| formula | space group | case | functional | remark | result |
|---|---|---|---|---|---|
| melt-quenched amorphous As59S30Ge11 | - | - | ML-HSE06 | a learned potential made the glass | predicted bandgap energy with band tails omitted 1.97 eV |
| AgNbO3/SrZr0.5Sn0.5O3 on KNb0.25Sb0.75O3(001) | - | - | an ML model of a dielectric-dependent hybrid with spin–orbit coupling | this method failed a lab check | valence band offset Ev(AgNbO3) − Ev(SrZr0.5Sn0.5O3) 1.44 eV |
| HfMn3Cr2Se12 | No. 123 | - | ML-HSE06 | - | predicted bandgap energy 0.00 eV |
| zirconium carbide (100)/zirconium diselenide monolayer contact | - | - | ML-r²SCAN+rVV10 | - | unrelaxed work of separation W_sep 0.80 J/m2 |
| Rh | P63/mmc | dilute Nb solute | ML-r2SCAN | - | heat of solution with respect to the pure elemental solute -2.01 eV |
| C14H14S2 | P21 | interstitial C | ML-r²SCAN+rVV10 with HSE06 band edges | further charges may be stable | E(0/−1) - E_VBM 3.06 eV |
| SrPd4Ag | No. 216 | - | ML-r2SCAN | - | bulk resistivity at room temperature 17.7 micro-ohm cm |
| Y2Mn2FeSi5 | Ibam | (001) surface | ML-RPBE | - | nitrogen adsorption energy calculated with the RPBE functional -0.83 eV |
| NiAl3V4O16 | No. 4 | - | ML-r²SCAN+U | - | elastic shear modulus 67 GPa |
| amorphous Si64Al19Y10Ba7 oxide | - | - | ML-r²SCAN with HSE06's shift | a learned potential made the glass; this method failed a lab check | predicted Tauc bandgap Eg 6.62 eV |
| Ca6MgZn2Ge3Te12 | P4/mmm | Ca on Mg's site | ML-DD-RSH-CAM | further charges may be stable | E(0/−1) - E_VBM 1.07 eV |
| rhombohedral Bi3Se4(0001)/cubic lanthanum phosphide (100) stack | - | - | ML-r²SCAN+rVV10 | this method failed a lab check | W_sep 0.63 J/m2 |
| Cs3As5OsAu6 | Cmcm | - | ML-r²SCAN+rVV10 | - | elastic shear modulus 13.3 GPa |
| La3In3Pt2 | No. 63 | - | ML-r2SCAN | - | ħω_p 2.63 eV |
| Ac6PN4 | No. 63 | - | ML-HSE06 | - | predicted bandgap energy 0.00 eV |
| ScWP | No. 129 | - | ML-r2SCAN | - | ħω_p 3.68 eV |